Estimated by a model fitted to DFT

I41md NbP(101) on Pbcn Rh2S3(010) / surrogate r²SCAN+rVV10 (remark: this method failed a lab check: work of separation) / work of separation: 2.91 J/m²
Al (100)/TiSb2 (112) stack / surrogate r²SCAN+rVV10 / work of separation: 1.56 J/m²
Mg (0001) on a La2SiO5 (−101) (X1 oxyorthosilicate structure) substrate / surrogate r²SCAN+rVV10 (remark: this method failed a lab check: a work of adhesion's change between two substrates) / work of separation: 0.78 J/m²
AlInP2 (112) [zincblende (110)]/SrZnF4 (001) stack / surrogate r²SCAN+rVV10 / work of separation: 0.95 J/m²
ZnSnAs2 (110)/IrP3 (110) stack / surrogate r²SCAN+rVV10 / work of separation: 1.74 J/m²
P42/mnm V8N(110) on Fm-3m Pb(111) / surrogate r²SCAN+rVV10 / work of separation: 2.63 J/m²
Bi2Ru2O7 (110)/BaSnF6 (01-12) stack / surrogate r²SCAN+rVV10 (remark: this method failed a lab check: work of separation) / work of separation: 0.96 J/m²
monoclinic Ga2O3 (100)/SrHfO3 (010) stack / surrogate r²SCAN+rVV10 / work of separation: 1.93 J/m²
TbMg (110)/TmMg (100) stack / surrogate r²SCAN+rVV10 / work of separation: 2.07 J/m²
Ag (111)/SrAgP (0001) stack / surrogate r²SCAN+rVV10 (remark: this method failed a lab check: work of separation) / work of separation: 1.22 J/m²
Bi (0001) on an In2O3 (01−12) (corundum structure) substrate / surrogate r²SCAN+rVV10 (remark: this method failed a lab check: a work of adhesion's change between two substrates) / work of separation: 0.59 J/m²
YSi (001)/TiAl (110) stack / surrogate r²SCAN+rVV10 / work of separation: 2.21 J/m²
Nd2O3 (01-11)/Ca2AsI (0001) stack / surrogate r²SCAN+rVV10 / work of separation: 0.29 J/m²
WB2 (10-12)/WC (10-11) stack / surrogate r²SCAN+rVV10 / work of separation: 4.89 J/m²
Be (0001) on a Zr-terminated Zr2SnC (0001) (211 MAX structure) substrate / surrogate r²SCAN+rVV10 (remark: this method has passed no lab check, and failed one on pairs that react) / work of separation: 3.84 J/m²
ZrRu (100)/ZrW2 (110) stack / surrogate r²SCAN+rVV10 / work of separation: 5.65 J/m²